ML estimates for known or invented materials (not simulated directly):

According to ML-r²SCAN, the (001) surface of Zn3BeB8O16 (P-4m2) has a surface energy of 1.4 J/m2. At the ML-r²SCAN+rVV10 level, Mg₃Mn₁₀Hg₂S₁₂F₈ (Fd-3m) shows a bulk modulus of 82 GPa. At the ML-r²SCAN level, a neutral In vacancy in Sr2Pt5In5 (Pmmm) (In-rich) shows an energy of formation of 1.4 eV. According to ML-r²SCAN+rVV10, glassy Sn₀.₈₃W₀.₀₉Si₀.₀₈O₂.₀₉ (remark: a learned potential made the glass) has a volumetric mass density of 6.2 g/cm³.